Rough figures, taken from calculations and perturbed at random

monoclinic hafnia, titanium atom occupying a hafnium lattice site adjacent to a sulfur atom occupying an oxygen lattice site (TiHf–SO)
functional: approximate HSE
(0/−) acceptor level above the valence band: 3.72 eV